Rough figures, taken from calculations and perturbed at random

Q: What does approximate HSE06 give for Cl at an O site paired with interstitial O in monoclinic ZrO2 (P21/c) (remark: Cl_O–O_i(+5) has rearranged away from the named sites; the host may rearrange around Cl_O–O_i(+5); Cl_O–O_i(+5) may not be converged; the host may rearrange around Cl_O(+3))?
A: The binding energy (Fermi level at the host's own trapped hole's level) is -0.37 eV.

Task: estimate the approximate HSE06 result for B on C's site next to interstitial C in 4H-SiC.
Answer: binding energy (positive if they attract) (between neutral defects) 3.09 eV

Q: What does approximate HSE06 give for one H atom in an interstitial position in the first coordination shell of a single N atom replacing O in rock-salt MgO?
A: The ε(+1/0) referenced to the valence band edge is 0.8 eV.

Task: estimate the approximate HSE06 result for the Ti_Ga-V_Ga pair in beta-Ga2O3.
Answer: transition level above valence band (+1/0) 0.66 eV

Q: What does approximate HSE06 give for an empty O lattice site as a nearest neighbour of the Ge-on-Si substitution in α-quartz SiO2 (P3221) (remark: Ge_Si–v_O(+2) may not be converged)?
A: The (+2/0) level measured from the valence band maximum is 2.13 eV.

Task: estimate the approximate HSE06 result for W on Hf's site next to a vacancy of O in monoclinic HfO2.
Answer: ε(+4/+3) above the valence band maximum 2.02 eV

Task: estimate the approximate HSE06 result for Mg on Al's site next to interstitial H in theta-Al2O3.
Answer: 0/-2 ionization level above the VBM 5.25 eV

Task: estimate the approximate r2SCAN result for interstitially diffusing Sb in charge state -1 in wurtzite GaN (remark: In r2SCAN a form with the displaced host atom further from the guest, or the host further rearranged, lies up to 0.3 eV below the lowest compact form).
Answer: migration energy (within the (0 0 1) plane) 1.75 eV

Q: What does approximate HSE06 give for the 1NN complex of one Be atom in place of a host Al atom with the B-on-Al substitution in 2H-AlN?
A: The ε(0/-1) above the valence band maximum is 1.37 eV.

Task: estimate the approximate HSE06 result for the Y-on-Hf substitution in the first coordination shell of a single Al atom replacing Si in hafnon, HfSiO4.
Answer: reaction energy gain for Al_Si(-1) + Y_Hf(-1) → Al_Si–Y_Hf(-2) -0.44 eV

Task: estimate the approximate HSE06 result for a nearest-neighbor pair of substitutional Nb on the Ti sublattice and Al in place of one Ti atom in rutile TiO2 (remark: sensitive to the host's soft mode).
Answer: energy gain upon Al_Ti(-1) + Nb_Ti(+1) → Al_Ti–Nb_Ti(0) 0.11 eV

Q: What does approximate r2SCAN give for Zn in interstitial configuration with charge 0 in Si2N2O (Cmc21) (orthorhombic)?
A: The hopping barrier for long-range diffusion (along [0 0 1]) is 0.29 eV.